Approximate values from a learned model for known or invented materials (not simulated directly).

Compound, Functional, Specific mass [g/cc]
"amorphous aluminum-germanium-selenium (14 at.% Al, 39 at.% Ge and 47 at.% Se)", an ML model of a learned potential, 4.4
amorphous Si18.3Y11.8Al8O52.5N9.3, an ML model of a learned potential, 3.5
"amorphous germanium-arsenic-selenium-sulfur (14 at.% Ge, 39 at.% As, 7 at.% Se and 40 at.% S)", an ML model of a learned potential, 3.4
amorphous silicon-sulfur (31 at.% Si and 69 at.% S), an ML model of a learned potential, 1.8
amorphous Si-Ta-O (cation ratio Si:Ta = 63:37), an ML model of a learned potential, 3.9
amorphous As40Ga21Te34Se5, an ML model of a learned potential, 5.0
amorphous Mg-Ge-O (cation ratio Mg:Ge = 50:50), an ML model of a learned potential, 3.5
amorphous As65Mg17Ti11Ta7 oxide, an ML model of a learned potential, 3.9
amorphous La-Si-Mg-O (cation ratio La:Si:Mg = 47:43:10), an ML model of a learned potential, 4.6
amorphous As73Sc27 oxynitride with 9% N, an ML model of a learned potential, 3.8
amorphous Al14.5Si14.1Y9.5O57.6N4.3, an ML model of a learned potential, 3.3
amorphous Ti-Al-O (cation ratio Ti:Al = 52:48), an ML model of a learned potential, 3.8
amorphous Ta-Si-O (cation ratio Ta:Si = 57:43), an ML model of a learned potential, 4.8
amorphous As22Sb25Ga8Se45, an ML model of a learned potential, 5.1
amorphous silicon-tellurium (12 at.% Si and 88 at.% Te), an ML model of a learned potential, 5.3
amorphous Ti13.2Si12.8Al9.6O60.6N3.9, an ML model of a learned potential, 3.0
"amorphous gallium-germanium-arsenic-tellurium-selenium (12 at.% Ga, 21 at.% Ge, 9 at.% As, 25 at.% Te and 33 at.% Se)", an ML model of a learned potential, 4.8
amorphous As37Si12Se51, an ML model of a learned potential, 3.8
amorphous antimony-tellurium (13 at.% Sb and 87 at.% Te), an ML model of a learned potential, 6.0
amorphous Al52Ta30Sb18 oxide, an ML model of a learned potential, 4.8
amorphous Ti-Si-Ta-O (cation ratio Ti:Si:Ta = 48:38:14), an ML model of a learned potential, 3.7
amorphous As10Ge19S71, an ML model of a learned potential, 2.4
amorphous tellurium-selenium (74 at.% Te and 26 at.% Se), an ML model of a learned potential, 5.5
"amorphous silicon-arsenic-tellurium-sulfur (6 at.% Si, 26 at.% As, 27 at.% Te and 41 at.% S)", an ML model of a learned potential, 3.8